Output of a DFT surrogate for materials that may not exist:

Crystal & Space group & Case & Method & Remark & Formation energy for E$_F$ in the middle of the band gap [eV] \\
\hline
ZrO2 & P42/nmc & Ni on Zr's site, in the growth that favours it most & ML-r2SCAN with HSE06 band edges & further charges may be stable & 0.75 \\